ML-r2SCAN meta-GGA gives (Ba,Hg)O$_x$-inserted amorphous SiO$_2$/HfO$_2$ (inserted cations: 75% Ba, 25% Hg) (remark: a learned potential made the glass; this method failed a lab check; the HfO2 is largely crystalline) a V$_t$ shift of -1.318 V.
ML-r2SCAN meta-GGA gives (Al,Te)O$_x$-inserted amorphous SiO$_2$/HfO$_2$ (inserted cations: 50% Al, 50% Te) (remark: a learned potential made the glass; this method failed a lab check; the HfO2 is largely crystalline) a V$_t$ shift of -0.374 V.
ML-r2SCAN meta-GGA predicts that (Sn,Li)O$_x$-inserted amorphous SiO$_2$/HfO$_2$ (inserted cations: 75% Sn, 25% Li) (remark: a learned potential made the glass; this method failed a lab check; the HfO2 is largely crystalline) has a V$_t$ shift of -0.269 V.
ML-r2SCAN meta-GGA gives an amorphous SiO$_2$/HfO$_2$ stack with a layer of promethium oxide at a cation areal density of 10.9×10¹⁴ cm⁻² (remark: a learned potential made the glass; this method failed a lab check; the HfO2 is largely crystalline) a V$_t$ shift of -0.546 V.
ML-r2SCAN meta-GGA gives (Na,W)O$_x$-inserted amorphous SiO$_2$/HfO$_2$ (inserted cations: 50% Na, 50% W) (remark: a learned potential made the glass; this method failed a lab check; the HfO2 is largely crystalline) a V$_t$ shift of -1.008 V.
ML-r2SCAN meta-GGA predicts that (Lu,Pm)O$_x$-inserted amorphous SiO$_2$/HfO$_2$ (inserted cations: 50% Lu, 50% Pm) (remark: a learned potential made the glass; this method failed a lab check; the HfO2 is largely crystalline) has a V$_t$ shift of -0.399 V.
ML-r2SCAN meta-GGA predicts that amorphous SiO2/HfO2 with an oxide layer of 50% Al and 50% Tl, at 3.6×10¹⁴ cations/cm² (remark: a learned potential made the glass; this method failed a lab check; the HfO2 is largely crystalline) has a V$_t$ shift of -0.729 V.
ML-r2SCAN meta-GGA gives amorphous SiO2/HfO2 with an oxide layer of 50% Ag and 50% Dy (remark: a learned potential made the glass; this method failed a lab check; the HfO2 is largely crystalline) a V$_t$ shift of -0.835 V.
ML-r2SCAN meta-GGA gives (Gd,Dy)O$_x$-inserted amorphous SiO$_2$/HfO$_2$ (inserted cations: 75% Gd, 25% Dy) (remark: a learned potential made the glass; this method failed a lab check; the HfO2 is largely crystalline) a V$_t$ shift of -0.433 V.
ML-r2SCAN meta-GGA predicts that (C,Ta)O$_x$-inserted amorphous SiO$_2$/HfO$_2$ (inserted cations: 50% C, 50% Ta) (remark: a learned potential made the glass; this method failed a lab check; the HfO2 is largely crystalline) has a V$_t$ shift of -0.405 V.
ML-r2SCAN meta-GGA predicts that a stack with a mixed oxide of tungsten (50%) and lanthanum (50%) between amorphous SiO$_2$ and amorphous HfO$_2$ at a coverage of 10.9×10¹⁴ cations/cm² (remark: a learned potential made the glass; this method failed a lab check; the HfO2 is largely crystalline) has a V$_t$ shift of -0.414 V.
ML-r2SCAN meta-GGA gives (Ga,V)O$_x$-inserted amorphous SiO$_2$/HfO$_2$ (inserted cations: 75% Ga, 25% V) (remark: a learned potential made the glass; this method failed a lab check; the HfO2 is largely crystalline) a V$_t$ shift of 0.076 V.
ML-r2SCAN meta-GGA gives (Ra,Be)O$_x$-inserted amorphous SiO$_2$/HfO$_2$ (inserted cations: 75% Ra, 25% Be) (remark: a learned potential made the glass; this method failed a lab check; the HfO2 is largely crystalline) a V$_t$ shift of -0.974 V.
ML-r2SCAN meta-GGA gives (B,Bi)O$_x$-inserted amorphous SiO$_2$/HfO$_2$ (inserted cations: 50% B, 50% Bi) (remark: a learned potential made the glass; this method failed a lab check; the HfO2 is largely crystalline) a V$_t$ shift of -0.603 V.
ML-r2SCAN meta-GGA predicts that (Sn,Tb)O$_x$-inserted amorphous SiO$_2$/HfO$_2$ (inserted cations: 75% Sn, 25% Tb) (remark: a learned potential made the glass; this method failed a lab check; the HfO2 is largely crystalline) has a V$_t$ shift of -0.108 V.
ML-r2SCAN meta-GGA predicts that (W,V)O$_x$-inserted amorphous SiO$_2$/HfO$_2$ (inserted cations: 75% W, 25% V) (remark: a learned potential made the glass; this method failed a lab check; the HfO2 is largely crystalline) has a V$_t$ shift of -0.213 V.